Estimated by a model fitted to DFT

We ran ML-r²SCAN+rVV10 on hexagonal NbSi2(0001) on top of hexagonal Hf5Ge3(0001) and found that its ideal work of separation (W_sep) is 3.74 J m-2.
We ran ML-r²SCAN+rVV10 on tetragonal V3B2(100) on top of cubic Cr(110) and found that its ideal work of separation (W_sep) is 5.09 J m-2.
When cubic ThO2(110) on top of tetragonal CuAlS2(101) is calculated with ML-r²SCAN+rVV10, the ideal work of separation (W_sep) is 1.14 J m-2.
When orthorhombic YGe3(010) on top of monoclinic Gd3BiO3(100) is calculated with ML-r²SCAN+rVV10 (remark: this method failed a lab check: work of separation), the ideal work of separation (W_sep) is 1.88 J m-2.
We ran ML-r²SCAN+rVV10 on In(101) on a TiAl-terminated Ti3AlN(001) substrate (remark: this method has passed no lab check, and failed one on pairs that react) and found that its separation work is 1.98 J m-2.
We ran ML-r²SCAN+rVV10 on monoclinic Nb2Se(001) on top of cubic Fe(110) and found that its ideal work of separation (W_sep) is 2.43 J m-2.
We ran ML-r²SCAN+rVV10 on Pm-3m HfRu(110) on Fd-3m NdPt2(100) and found that its ideal work of separation (W_sep) is 3.66 J m-2.
We ran ML-r²SCAN+rVV10 on hexagonal AlTi4N3(0001) on top of cubic Nb3Pt(100) and found that its ideal work of separation (W_sep) is 5.01 J m-2.